Estimates, from a fitted model

Columns: ML-estimated static dielectric constant ε(0); ML-estimated energy gap [electronvolts]
Ce1 Na2 P2: 16.7 0.98
Ba1 O5 Si1 Sn1 [No. 15]: 11.6 4.67
Sr0.2Ba2.8CaNb2O9: 43.4 3.76
Mn2Te2.4Ti0.6O8: 19.2 2.97
chlorine pentafluoride (ClF5): 4.06 5.02
Cl1 Ho1 O3 S1: 7.4 5.59
Bi0.69Lu0.31AsO4: 22.9 3.62
Cs1 Eu1 Nb2 O13 Tc3: 25.2 1.22
RbAg3H4: 10.2 2.67
Ga2 O6 Sn1 Zn1: 11.5 3.91
B2 Se5 Zn2 [No. 14]: 8.8 2.79
ClNa0.05Rb0.95 [No. 225]: 5.0 8.15
Al0.57In0.43N: 10.3 3.11
Ca2 Fe2 O8 S1 Sr1: 11.9 2.51
Bi1 K1 Mo1 S8 W1: 17.7 1.49
La1 Ni3 O12 Ta3: 26.1 3.28